Machine-learning estimates, not calculations

HfO2, Br_O-V_O pair with charge +1, polar orthorhombic / estimated HSE06 / rate-limiting migration barrier: 2.82 eV
4H-SiC (P63mc), first-neighbour pair formed by F occupying one C site and substitutional B on the C site / surrogate HSE06 / pair binding energy at total charge +2: 1.59 eV